Estimated by a model fitted to DFT

surrogate r²SCAN+rVV10 predicts that hexagonal WC(10-11) with an ε-Cu₁₅Si₄(110) overlayer has a work of separation of 3.85 J/m².
surrogate r²SCAN+rVV10 gives cubic ScPd₃(100) with a hexagonal PtSb(10-11) overlayer a work of separation of 3.03 J/m².
surrogate r²SCAN+rVV10 predicts that trigonal Ho₂O₂Se(0001) with a trigonal CaCd₂P₂(0001) overlayer has a work of separation of 0.61 J/m².
surrogate r²SCAN+rVV10 gives P63/mmc SrIn2P2(0001) on P-3m1 MgO2H2(0001) a work of separation of 0.27 J/m².
surrogate r²SCAN+rVV10 gives cubic MgAg(100) with a cubic TaN(100) overlayer a work of separation of 1.35 J/m².
surrogate r²SCAN+rVV10 predicts that Au(001) on Mo2C(111) (ζ-Fe2N structure) (remark: this method has passed no lab check, and failed one on pairs that react) has a work of separation of 2.99 J/m².
surrogate r²SCAN+rVV10 predicts that trigonal Ti₂O(01-11) with a hexagonal Tc(0001) overlayer has a work of separation of 4.11 J/m².
surrogate r²SCAN+rVV10 predicts that P-3c1 Mg4Nb2O9(0001) on P63/mmc Sc2O2S(0001) has a work of separation of 0.68 J/m².
surrogate r²SCAN+rVV10 gives cubic InP(110) with an orthorhombic LaRh(010) overlayer (remark: this method failed a lab check: work of separation) a work of separation of 1.42 J/m².
surrogate r²SCAN+rVV10 predicts that cubic RuSi(100) with a tetragonal CuAu(001) overlayer (remark: this method failed a lab check: work of separation) has a work of separation of 3.54 J/m².
surrogate r²SCAN+rVV10 gives Fm-3m La(111) on F-43m BP(100) (remark: this method failed a lab check: work of separation) a work of separation of 3.27 J/m².
surrogate r²SCAN+rVV10 gives orthorhombic Ca₃SiO(001) with a cubic Cu₃VS₄(110) overlayer a work of separation of 1.63 J/m².
surrogate r²SCAN+rVV10 predicts that orthorhombic CaBr₂(010) with a L12 HfIr₃(110) overlayer (remark: this method failed a lab check: work of separation) has a work of separation of 0.84 J/m².
surrogate r²SCAN+rVV10 predicts that Cu₃Au(111) deposited on Ca-ended orthorhombic perovskite-structured CaSnO₃(010) (remark: this method failed a lab check: a work of adhesion's change between two substrates) has a work of separation of 0.96 J/m².
surrogate r²SCAN+rVV10 predicts that orthorhombic Cu₃Sn(100) with a cubic ZrC(100) overlayer has a work of separation of 2.03 J/m².
surrogate r²SCAN+rVV10 gives C15 PrMg₂(110) with a cubic LaPd₃(110) overlayer a work of separation of 3.1 J/m².